Machine-learning estimates, not calculations

IGZO (space group P2/m), pair made of lithium in an interstitial position and niobium at the zinc position, compositionally ordered alloy
functional: ML-estimated hybrid DFT (HSE06)
association energy (n-type limit, EF = Ec, positive if bound): -0.25 eV

2H-MoS2 (space group P63/mmc), vacancy of Mo next to interstitial Co
functional: ML-estimated hybrid DFT (HSE06)
association energy (neutral defects, positive if bound): 2.22 eV

rutile germania (space group P42/mnm), pair made of hydrogen in an interstitial position and boron at the germanium position
functional: ML-predicted hybrid DFT (HSE06)
association energy ((B_Ge-H_i)¹⁺ formed from B_Ge⁰ + H_i¹⁺, positive if bound): 0.7 eV

monoclinic hafnia (space group P21/c), pair made of lithium in an interstitial position and an oxygen vacancy defect
functional: estimated hybrid DFT (HSE06)
remark: shallow levels aren't counted
donor level (1+/0) above Ev: 4.76 eV

gallium antimonide, ruthenium interstitial migration, +1 charge state
functional: surrogate DFT (r2SCAN)
migration barrier: 0.6 eV

4H-silicon carbide (space group P63mc), pair made of iodine at the silicon position and arsenic at the silicon position
functional: ML-predicted hybrid DFT (HSE06)
association energy (neutral defects, positive if bound): 1.07 eV

α-quartz silicon dioxide, pair made of copper in an interstitial position and calcium at the silicon position
functional: ML-hybrid DFT (HSE06)
remark: shallow levels aren't counted
donor level (1+/0) above Ev: 2.42 eV

beta-gallium(III) oxide, pair made of an oxygen vacancy defect and silver at the gallium position
functional: ML-hybrid DFT (HSE06)
association energy ((Ag_Ga-v_O)¹⁺ formed from Ag_Ga¹⁻ + v_O²⁺, positive if bound): 1.87 eV

m-zirconium dioxide, pair made of an oxygen antisite on the zirconium site and gallium at the zirconium position
functional: ML-predicted hybrid DFT (HSE06)
remark: shallow levels aren't counted
double acceptor level (1-/2-) below Ec: 1.78 eV

alpha-Al2O3 (space group R-3c), interstitial Al next to interstitial F
functional: estimated hybrid DFT (HSE06)
association energy ((Al_i-F_i)²⁺ formed from Al_i³⁺ + F_i¹⁻, positive if bound): 2.01 eV

zinc-blende AlAs (space group F-43m), B on Al's site next to interstitial H
functional: ML-predicted hybrid DFT (HSE06)
association energy (neutral defects, positive if bound): 0.76 eV

zinc-blende Si0.5Ge0.5 (space group F-43m), pair made of platinum at the silicon position and indium at the silicon position, compositionally ordered alloy
functional: estimated hybrid DFT (HSE06)
association energy ((In_Si-Pt_Si)¹⁺ formed from In_Si¹⁻ + Pt_Si²⁺, positive if bound): 0.49 eV

wurtzite ZnO (space group P63mc), vacancy of O next to interstitial Mn
functional: ML-predicted hybrid DFT (HSE06)
association energy ((v_O-Mn_i)⁴⁺ formed from v_O²⁺ + Mn_i²⁺, positive if bound): -1.23 eV

germanium, germanium-vacancy-assisted migration of germanium-site antimony, +1 charge state
functional: ML-predicted hybrid DFT (HSE06)
migration barrier: 1.02 eV

tetragonal STO (space group I4/mcm), pair made of calcium at the strontium position and carbon at the oxygen position
functional: estimated hybrid DFT (HSE06)
remark: shallow levels aren't counted
double acceptor level (1-/2-) above Ev: 2.77 eV

gallium(III) nitride, pair made of a gallium interstitial and yttrium at the gallium position
functional: ML-estimated hybrid DFT (HSE06)
association energy (EF = Ev + Eg/2, positive if bound): 1 eV

β-silicon nitride, pair made of sodium in an interstitial position and zinc at the silicon position
functional: ML-estimated hybrid DFT (HSE06)
association energy (n-type limit, EF = Ec, positive if bound): -0.19 eV

cadmium telluride, titanium interstitial migration, +2 charge state
functional: ML-estimated DFT (r2SCAN)
migration barrier: 1 eV

anatase (titania), pair made of lithium in an interstitial position and tungsten at the titanium position
functional: ML-estimated hybrid DFT (HSE06)
remark: shallow levels aren't counted
double donor level (2+/1+) above Ev: 3.45 eV

cubic indium(III) oxide, pair made of antimony at the indium position and beryllium at the indium position
functional: ML-hybrid DFT (HSE06)
association energy ((Be_In-Sb_In)¹⁺ formed from Be_In¹⁻ + Sb_In²⁺, positive if bound): 0.94 eV

wurtzite AlN (space group P63mc), Be on Al's site next to Si on N's site
functional: surrogate hybrid DFT (HSE06)
remark: shallow levels aren't counted
acceptor level (0/1-) above Ev: 2.91 eV

MgO (space group Fm-3m), N on O's site next to interstitial K
functional: ML-estimated hybrid DFT (HSE06)
association energy ((N_O-K_i)¹⁺ formed from N_O⁰ + K_i¹⁺, positive if bound): 0.15 eV

silicon, pair made of sodium in an interstitial position and a vacancy
functional: ML-predicted hybrid DFT (HSE06)
association energy (neutral defects, positive if bound): 1.45 eV

tetragonal rutile stannic oxide, pair made of potassium at the tin position and germanium at the tin position
functional: ML-predicted hybrid DFT (HSE06)
association energy ((Ge_Sn-K_Sn)²⁻ formed from Ge_Sn⁰ + K_Sn²⁻, positive if bound): 0.76 eV